Estimated by a model fitted to DFT

Compound & Space group & Case & Method & Result \\
\hline
zinc-blende SiGe & - & Sn-P pair (Sn$_\text{Si}$–P$_\text{Ge}$), atomically ordered alloy & ML-predicted HSE06 & binding energy (> 0 is attractive) for Fermi energy at the conduction band edge 0.29 eV \\
cassiterite (SnO$_2$) & - & Se-In pair (Se$_\text{O}$–In$_\text{Sn}$) & ML-HSE06 & binding energy (> 0 is attractive) for Fermi energy at the valence band edge 2.38 eV \\
wurtzite GaN & P63mc & Li on Ga's site next to N on Ga's site & ML-predicted HSE06 & binding energy (> 0 is attractive) for Fermi energy at the valence band edge 1.57 eV \\
m-HfO$_2$ & - & P-Lu pair (P$_\text{Hf}$–Lu$_\text{Hf}$) & surrogate HSE06 & binding energy (> 0 is attractive) for (Lu$_\text{Hf}$–P$_\text{Hf}$)$^{•}$ formed from Lu$_\text{Hf}^{×}$ + P$_\text{Hf}^{•}$ 0.61 eV \\
ZnO & - & Zn-H pair (Zn$_\text{i}$–H$_\text{i}$) & ML-HSE06 & binding energy (> 0 is attractive) for neutral defects -0.23 eV \\
bixbyite In$_2$O$_3$ & - & Y-Cd pair (Y$_\text{In}$–Cd$_\text{In}$) & ML-predicted HSE06 & binding energy (> 0 is attractive) for Fermi energy at the conduction band edge 0.05 eV \\
alpha-Al2O3 & R-3c & interstitial H next to interstitial Li & ML-HSE06 & binding energy (> 0 is attractive) for Fermi energy at the valence band edge -0.13 eV \\
4H-SiC & - & Te-C pair (Te$_\text{C}$–C$_\text{Si}$) & surrogate HSE06 & binding energy (> 0 is attractive) for (C$_\text{Si}$–Te$_\text{C}$)$^{••}$ formed from C$_\text{Si}^{×}$ + Te$_\text{C}^{••}$ 1.45 eV \\